Estimated by a model fitted to DFT

LaSn₃(111) on top of Ag₂GeS₃(010) by surrogate r²SCAN+rVV10 (remark: this method failed a lab check: work of separation) => ideal work of separation (W_sep) 1.03 J m⁻²
AgInSe₂(101) on top of CaTe(100) by surrogate r²SCAN+rVV10 => ideal work of separation (W_sep) 0.38 J m⁻²
P63/mmc Ti2AlC(0001) on Cmcm SrSn(001) by surrogate r²SCAN+rVV10 => ideal work of separation (W_sep) 2 J m⁻²
LiCl(110)/Ce(111) interface by surrogate r²SCAN+rVV10 (remark: this method failed a lab check: a work of adhesion's change between two substrates) => separation work 0.71 J m⁻²
MoC(10-11) on top of ZnSe(110) by surrogate r²SCAN+rVV10 (remark: this method failed a lab check: work of separation) => ideal work of separation (W_sep) 1.54 J m⁻²
ScSi(111) on top of GaSe(0001) (P6₃/mmc) by surrogate r²SCAN+rVV10 (remark: this method failed a lab check: work of separation) => ideal work of separation (W_sep) 0.44 J m⁻²
SrTl(100) on top of SrCaSi(001) by surrogate r²SCAN+rVV10 (remark: this method failed a lab check: work of separation) => ideal work of separation (W_sep) 1.25 J m⁻²
F-43m InAs(110) on Pnma YF3(010) by surrogate r²SCAN+rVV10 => ideal work of separation (W_sep) 0.43 J m⁻²
TmIn₃(100) on top of SnO₂(100) by surrogate r²SCAN+rVV10 (remark: this method failed a lab check: work of separation) => ideal work of separation (W_sep) 2.42 J m⁻²
R-3m PtCoO2(0001) on P4/mmm CoPt(001) by surrogate r²SCAN+rVV10 => ideal work of separation (W_sep) 5.47 J m⁻²
ZrPtGe(100) on top of BaMoO₄(101) by surrogate r²SCAN+rVV10 (remark: this method failed a lab check: work of separation) => ideal work of separation (W_sep) 1.77 J m⁻²
P42/mnm V8N(110) on Fm-3m Au(110) by surrogate r²SCAN+rVV10 => ideal work of separation (W_sep) 4.51 J m⁻²
TaSi₂(0001)/W(110) interface by surrogate r²SCAN+rVV10 (remark: this method has passed no lab check, and failed one on pairs that react) => separation work 5.1 J m⁻²
Pm-3n V3Sb(110) on P-4m2 InGaP2(100) [zincblende (110)] by surrogate r²SCAN+rVV10 (remark: this method failed a lab check: work of separation) => ideal work of separation (W_sep) 4.07 J m⁻²
P63/mmc WB2(0001) on P42/mnm RuO2(101) by surrogate r²SCAN+rVV10 => ideal work of separation (W_sep) 4.97 J m⁻²
Ti₃Se₄(10-10) on top of CaBr₂(010) by surrogate r²SCAN+rVV10 (remark: this method failed a lab check: work of separation) => ideal work of separation (W_sep) 0.5 J m⁻²